Estimates for ideal, clean interfaces

| Formula | Functional | Remark | Result |
|---|---|---|---|
| YGe3(001) grown on Pt6Si5(001) | estimated r2SCAN+rVV10 | - | work of interfacial separation 2.49 J/m² |
| KBr(110) with a Ca(111) overlayer | estimated r2SCAN+rVV10 | this method failed a lab check: a work of adhesion's change between two substrates | work of separation (WoS) 0.37 J/m² |
| YbIn(110) grown on IrO2(110) | estimated r2SCAN+rVV10 | - | work of interfacial separation 3.45 J/m² |
| R-3m Bi4Se3(0001) on P63/m Si3N4(10-10) | estimated r2SCAN+rVV10 | this method failed a lab check: work of separation | work of interfacial separation 0.97 J/m² |